ScAuIn5 in P4/mmm by ML-r²SCAN → smallest eigenvalue of the unscreened plasma frequency tensor 4.6 eV
Zr2MoZn2 in Cmmm, No. 65 by ML-r²SCAN → smallest eigenvalue of the unscreened plasma frequency tensor 3.6 eV